Estimates, from a fitted model

For each compound: ML-estimated lattice contribution to the thermal conductivity [W/(m K)]; ML-estimated energy of formation [eV/atom]
I-42m Cu2BaSnTe4, 0.8, -0.63
NbCoSi, 21, -0.70
Ge0.92Si0.08Bi3SbTe7, 0.52, -0.19
AgNdS2, 1.1, -1.54
CsBiSiSe4, 0.54, -0.74
ErCuSb, 3.8, -0.72
Ni0.04Ru0.96CuSb6, 2.0, -0.11
YCuGe2, 3.1, -0.61